Compound & Symmetry & Case & Theory & Remark & Result \\
\hline
TiO2–Al2O3 glass (94.7 mol% TiO2, 5.3 mol% Al2O3) & - & - & ML-r²SCAN with HSE06's shift & a learned potential made the glass; this method failed a lab check & predicted Tauc gap 4.01 eV \\
trigonal Mg4CdSe5 & P3m1 & - & ML-r²SCAN & - & r2SCAN electronic dielectric constant 4.61 \\
monoclinic La8O8Te3S & Pc & - & ML-HSE & - & ε∞ 5.64 \\
ZnSe(001) with a ZrAg overlayer & - & - & ML-r²SCAN & - & areal energy density of the interface -0.50 J/m^2 \\
crystalline MoZr electrode on ZrO2 & - & - & ML-r²SCAN & a learned potential made the glass; this method failed a lab check & effective work function (EWF) 3.62 eV \\
orthorhombic MgScReN4 & Pnma & - & ML-r²SCAN & - & formation energy from the elements -0.96 eV per atom \\
In0.875Al0.125As/Al0.1875Ga0.8125As0.4375Sb0.5625 on InP(001) & - & - & ML-HSE06 + SOC & this method failed a lab check & valence band offset Ev(In0.875Al0.125As) − Ev(Al0.1875Ga0.8125As0.4375Sb0.5625) -0.33 eV \\
trigonal BaSc15Te16 & P-3m1 & (10-11) facet & ML-r²SCAN & - & surface energy 0.59 J/m^2 \\